Estimates from a network trained on simulations for known or invented materials (not simulated directly).

the Al<sub>0.1875</sub>In<sub>0.8125</sub>P/In<sub>0.3125</sub>Al<sub>0.0625</sub>Ga<sub>0.625</sub>P interface, strained to GaSb (001) was studied in ML-HSE06+SOC (remark: this method failed a lab check), where its valence-band offset (In<sub>0.8125</sub>Al<sub>0.1875</sub>P minus In<sub>0.3125</sub>Al<sub>0.0625</sub>Ga<sub>0.625</sub>P) equals -0.28 eV. Within ML-DFT-r2SCAN, the (01-12) face of Hf-Sc-Zn-Pd compound Hf<sub>3</sub>ScZn<sub>2</sub>Pd [#155] is found to have an oxygen adsorption energy calculated with the r²SCAN functional of -3.58 eV. β-Al0.75Ga1.25O3/β-Al1.5Ga0.5O3 on β-Al1.25In0.25Ga0.5O3(001) was studied in an ML model of a dielectric-dependent hybrid+SOC (remark: this method failed a lab check), where its conduction-band offset (β-Al<sub>1.5</sub>Ga<sub>0.5</sub>O<sub>3</sub> minus β-Al<sub>0.75</sub>Ga<sub>1.25</sub>O<sub>3</sub>) equals 0.67 eV. a VTe<sub>2</sub> contact to single-layer WSe<sub>2</sub> was studied in ML-r2SCAN+rVV10, where its unrelaxed interfacial cleavage energy equals 0.29 J/m2.